Estimated by a model fitted to DFT

Formula	System	Theory	Binding energy (positive if they attract) (Fermi level at mid-gap) [eV]
InP	(Cl_P + Si_In) complex	ML-estimated hybrid DFT (HSE06)	-0.62